1. DySbTe3 (R3m), (0001) surface, from the bulk band edges: ML-r2SCAN (remark: 4f levels left out) VBM depth below vacuum 5.14 eV
2. cubic HoTl (110)/tetragonal BaTiO3 (110) Schottky contact: ML-r²SCAN+rVV10 with HSE06 band edges (remark: this method failed a lab check; 4f levels left out) Schottky barrier Φn 0.00 eV
3. Ba2SrCaC4O12 (P-4): ML-r2SCAN electron effective mass 1.59 m_e
4. Zn0.68Ga0.17Sn0.15O1.24 glass: ML-r2SCAN (remark: a learned potential made the glass) low-frequency dielectric constant 13.2
5. HgCd2Te2O (Cmc21), hydrogen interstitial: ML-HSE06 (remark: further charges may be stable) (0/1+) level relative to the valence band maximum 0.64 eV
6. AgInS2 (P63mc), neutral vacancy on the sulfur sublattice, S-rich limit: ML-r²SCAN+rVV10 formation energy 1.79 eV
7. Zn0.625Cd0.375Se0.4375Te0.5625/Cd0.9375Mg0.0625S0.875Te0.125 heterojunction grown on InP(001): ML-HSE06+SOC (remark: this method failed a lab check) band offset CBM(Cd0.9375Mg0.0625S0.875Te0.125) − CBM(Zn0.625Cd0.375Se0.4375Te0.5625) -0.59 eV
8. CaNi4Se5 (I4/m): ML-r2SCAN B0 73 GPa
9. a-ZrO2/AlTa interface: ML-r2SCAN (remark: a learned potential made the glass) unrelaxed work of separation 2.38 J/m2
10. Er2AlAu5F24 (C2/c): ML-HSE06 electronic dielectric constant 2.47
11. crystalline Zr3PdC4 on amorphous ZrO2: ML-r2SCAN (remark: a learned potential made the glass; this method failed a lab check) effective metal work function 3.93 eV
12. bilayer MnCoSe4: ML-r²SCAN+rVV10 (remark: this method failed a lab check) work of adhesion 0.446 J/m2
13. Ge0.4Te0.3In0.19Se0.11 glass: ML-r²SCAN+rVV10 (remark: a learned potential made the glass) gravimetric density 5.61 g/cm3
14. silicon aluminum oxynitride glass (Si0.69Al0.31O1.061N0.523): ML-r2SCAN (remark: a learned potential made the glass) low-frequency dielectric constant 6.66
15. Hf3NbO2Co2 (P4mm): ML-r2SCAN intrinsic resistivity at 300 K 41.1 μΩ-cm
16. Zr2WO4(PO4)2 (Pbcn), Mo on Zr's site, in the growth that favours it most: ML-r²SCAN with HSE06 band edges (remark: further charges may be stable) defect formation energy E^f for a mid-gap Fermi level 0.89 eV